CsRb3KHg [P21/m] | ML-r2SCAN meta-GGA | daylight through a 10 nm film: 84.7 %
Y11Cu3Ni2O24 [P-1] | ML-r2SCAN and HSE06 | highest polar longitudinal frequency: 714 cm-1
MgAl16Ga4Sn3 [P4/mmm] | ML-r2SCAN meta-GGA | net magnetic moment: 0.000 μB/atom
Ba2Sr [R-3m] | ML-r2SCAN meta-GGA | resistivity times mean free path: 60.0 ×10⁻¹⁶ Ω m²
ordered ScGa0.75Al0.25 [R3] | ML-r2SCAN meta-GGA | volume: 19.3 Å³/atom
SrAsO3 [P21], at 300 K | ML-r2SCAN+U | frequency below which heat is carried (50%): 35.2 cm-1
Ca3MgAs2 [Immm] | ML-r2SCAN meta-GGA | bulk over shear modulus: 1.40
Mg4Au3 [R-3m] | ML-r2SCAN meta-GGA | daylight through a 10 nm film: 22.3 %